* amorphous Si58P22K20 oxide: ML-r2SCAN+rVV10 (remark: a learned potential made the glass) Young's modulus 40.3 GPa
* Y8Mo8IrRh7 [P21/m], (10-1) surface: an ML model of the study of adsorption in HSE06+D4 (starting from r2SCAN's structures) ΔE_ads of O (HSE06-D4) -2.56 eV